{"formula": "WS(MoS4)", "sg": "No. 4", "xc": "ML-r2SCAN+U+rVV10", "maximum local magnetic moment [Bohr magnetons]": 0.73}
{"formula": "CeThTe6", "sg": "No. 38", "xc": "ML-r2SCAN+rVV10", "maximum local magnetic moment [Bohr magnetons]": 0.91}